1. AgBa2Mg3 (Pmm2): ML-r2SCAN meta-GGA crystal density 3.6 g/cm^3
2. Br2FLa (P63/mmc): ML-r²SCAN shifted to the HSE06 gap+SOC Abbe number 32